ML estimates for known or invented materials (not calculations):

ML-r2SCAN+U predicts that Nd4Ni3O10 in P21/c (at 300 K) has a frequency below which heat is carried (90%) of 283 cm-1. ML-r2SCAN+rVV10 shifted to the HSE06 gap gives C12H26Br2N6O12Pd in #2 a direct absorption at 589 nm of 0.0 per μm.